ML estimates for possibly hypothetical materials (not calculations).

crystal; symmetry; theory; result
Sn5Al2Sr5; C2/m; ML-r²SCAN; D(E_F) 0.376 per eV per atom
Cd2U2Gd2KCl17; C2; ML-r2SCAN+rVV10 shifted to the HSE06 gap; constringence 25.2
PdFe3WTi; P6_3mc; ML-GGA-PBEsol; μ_0M_s 0.142 T
RaSiO3; P-1; ML-r²SCAN; DOS effective mass m_d* of the conduction band 0.41 m_e
TiCaLi2O4; I-42m; ML-r²SCAN; E-modulus 107 GPa
Ni3SnAs2O8; C2/m; ML-HSE; estimated direct gap E_g^dir 3.26 eV
Zr4C3; R-3m; ML-r²SCAN; spectral width of the indefinite-permittivity range 0.000 eV
MoYNdO6; P-42_1m; ML-r²SCAN; largest phonon band gap 83 1/cm
Sc2PdGa2; C2/m; ML-r²SCAN; Im ε_inter at ħω = 1.25 eV 29.6
AgSbS3; R-3; ML-r²SCAN; hole Fröhlich coupling constant 0.91
MgLi6La2Ge; C2/m; ML-r²SCAN; Im ε_inter at ħω = 0.5 eV 61
RbGaGeTe4; I-4; ML-r²SCAN; highest longitudinal-optic (LO) polar mode frequency 237 1/cm
Au3SrSb; Cmcm; ML-r2SCAN+rVV10; R at λ = 650 nm 59.6 %
AuLaSi2; P2_1/m; ML-r²SCAN; E_form (SOC) -0.73 eV per atom
IrTiNbSe; P6_3mc; ML-r²SCAN; density of states at the Fermi energy including spin-orbit interaction 0.470 per eV per atom
ZnAgInSr; Amm2; ML-r²SCAN; volumetric mass density 6.33 g/cc